Estimated by a model fitted to DFT

Mg on In's site next to Te on P's site in zinc-blende InP was studied in ML-estimated HSE06, where its binding energy associated with Mg_In(-1) + Te_P(+1) → Mg_In–Te_P(0) equals 0.52 eV.
The Mg_Al-Cu_i pair in rhombohedral perovskite LaAlO3 was studied in ML-estimated HSE06 (remark: shallow levels aren't counted), where its ε(+1/0) above the valence band maximum equals 2.47 eV.